Estimated by a model fitted to DFT

estimated r²SCAN+rVV10 run on RuO2(100)/Pt2Ge(11-21) finished: work per unit area to separate the interface into two free surfaces = 1.55 J/m^2
estimated r²SCAN+rVV10 run on Sr4As2O(001)/B(01-12) finished: work per unit area to separate the interface into two free surfaces = 2.01 J/m^2
estimated r²SCAN+rVV10 run on ThO2(110)/CaF2(110) finished: work per unit area to separate the interface into two free surfaces = 1.97 J/m^2
estimated r²SCAN+rVV10 run on PdCoO2(01-12)/ZnTe(110) (remark: this method failed a lab check: work of separation) finished: work per unit area to separate the interface into two free surfaces = 0.95 J/m^2
estimated r²SCAN+rVV10 run on Cmcm TiSi2(010) on P4/nmm CuMnAs(100) finished: work per unit area to separate the interface into two free surfaces = 2.55 J/m^2
estimated r²SCAN+rVV10 run on YZn(110)/AlAs(110) (remark: this method failed a lab check: work of separation) finished: work per unit area to separate the interface into two free surfaces = 1.81 J/m^2
estimated r²SCAN+rVV10 run on Sr3Sn2O7(100)/MgAl2O4(100) finished: work per unit area to separate the interface into two free surfaces = 1.8 J/m^2
estimated r²SCAN+rVV10 run on Co2MnAl(100)/Pd(110) finished: work per unit area to separate the interface into two free surfaces = 4.73 J/m^2
estimated r²SCAN+rVV10 run on Nb5Se4(110)/MgAu(100) finished: work per unit area to separate the interface into two free surfaces = 1.42 J/m^2
estimated r²SCAN+rVV10 run on hexagonal MoTe2(0001)/Pd3P2S8(0001) finished: work per unit area to separate the interface into two free surfaces = 0.16 J/m^2
estimated r²SCAN+rVV10 run on Ni3Se2(01-12)/YB12(110) finished: work per unit area to separate the interface into two free surfaces = 1.79 J/m^2
estimated r²SCAN+rVV10 run on Lu(0001)/ilmenite-type CaSnO3(01-12) (remark: this method failed a lab check: work of separation) finished: work per unit area to separate the interface into two free surfaces = 3.71 J/m^2
estimated r²SCAN+rVV10 run on Pd3Te2(010)/NiSb2(110) finished: work per unit area to separate the interface into two free surfaces = 2.11 J/m^2
estimated r²SCAN+rVV10 run on WSi2(110)/Nb4AlC3(0001) finished: work per unit area to separate the interface into two free surfaces = 4.74 J/m^2
estimated r²SCAN+rVV10 run on Fd-3m Ge(100) on Pnma YCuS2(100) finished: work per unit area to separate the interface into two free surfaces = 0.86 J/m^2
estimated r²SCAN+rVV10 run on NbPd3(001)/YIr2(100) finished: work per unit area to separate the interface into two free surfaces = 5.08 J/m^2
estimated r²SCAN+rVV10 run on Pm-3m VTc(111) on Fm-3m SrF2(111) (remark: this method failed a lab check: work of separation) finished: work per unit area to separate the interface into two free surfaces = 1.73 J/m^2
estimated r²SCAN+rVV10 run on YH2(111)/CaIn2P2(0001) (remark: this method failed a lab check: work of separation) finished: work per unit area to separate the interface into two free surfaces = 1.51 J/m^2
estimated r²SCAN+rVV10 run on I-42d AgInS2(110) on I-42d CdSnP2(110) finished: work per unit area to separate the interface into two free surfaces = 1.3 J/m^2
estimated r²SCAN+rVV10 run on ThTe(110)/Bi2Al4O9(010) (remark: this method failed a lab check: work of separation) finished: work per unit area to separate the interface into two free surfaces = 1.4 J/m^2
estimated r²SCAN+rVV10 run on TbHg(111)/TiRe(100) finished: work per unit area to separate the interface into two free surfaces = 3.6 J/m^2
estimated r²SCAN+rVV10 run on ScSb(100)/Mo3Ge(110) finished: work per unit area to separate the interface into two free surfaces = 2.52 J/m^2
estimated r²SCAN+rVV10 run on RuSe2(100)/SnO(001) finished: work per unit area to separate the interface into two free surfaces = 0.55 J/m^2
estimated r²SCAN+rVV10 run on Bi2Al4O9(100)/GaAs(100) finished: work per unit area to separate the interface into two free surfaces = 1.02 J/m^2